Values estimated by a neural network for possibly hypothetical materials (not first-principles results)

- ruthenium(11-20)/gallium selenide monolayer junction: ML-r2SCAN+rVV10 unrelaxed W_sep 1.6 J/m^2
- zirconium ditelluride/molybdenum disulfide monolayer junction: ML-r2SCAN+rVV10 unrelaxed W_sep 0.3 J/m^2